Surrogate-model predictions

{"compound": "4H-SiC", "system": "nearest-neighbor pair of a F_i interstitial and arsenic substituting for carbon", "method": "ML-estimated HSE06", "binding energy (attraction positive) for As_C(+1) + F_i(+1) → As_C–F_i(+2) [eV]": -0.36}